These calculated values have been blurred a little, so none is exact

formula; space group; system; functional; remark; result
BeO; -; interstitial Li, q = +1, wurtzite; approximate HSE06; -; hopping barrier for long-range diffusion (within the (0 0 1) plane) 1.82 eV
3C-SiC; -; Si-site Bi with an adjacent Si vacancy with charge 0, unpaired electrons: 1; approximate r2SCAN; The lowest form's or the saddle's largest moves, in the smaller cell and then in HSE06, add up to over 0.8 Å, so HSE06's value is less sure; hopping barrier for long-range diffusion (in all three dimensions) 5.12 eV
C; Fd-3m; migration of interstitial As, diamond-cubic, charge +1, unpaired electrons: 2; approximate HSE06; "If the spin changes on the way, to 0 unpaired electrons, the barrier in r2SCAN could be as low as 7.98 eV; If the spin changes on the way, to 0 unpaired electrons, the barrier in HSE06 could be as low as 7.86 eV"; migration barrier (in all three dimensions) 8.37 eV
Y3Al5O12; Ia-3d; Fe migration by the interstitial mechanism, garnet, charge +3, unpaired electrons: 5; approximate r2SCAN; -; long-range migration barrier (in all three dimensions) 0.98 eV
bixbyite Y2O3; -; Mg_i in the +2 charge state; approximate r2SCAN; -; migration barrier (in all three dimensions) 0.85 eV
GaN; -; substitutional La on the Ga sublattice diffusing with a Ga vacancy, q = -3, wurtzite; approximate r2SCAN; -; hopping barrier for long-range diffusion (within the (0 0 1) plane) 2.5 eV
LaAlO3; R-3c; diffusing S interstitials, q = -2, rhombohedral; approximate r2SCAN; -; migration barrier (in all three dimensions) 2.67 eV
Si3N4; -; interstitial Au with charge +1, β-phase; approximate r2SCAN; -; energy barrier for diffusion (excluding formation) (along [0 0 1]) 0.28 eV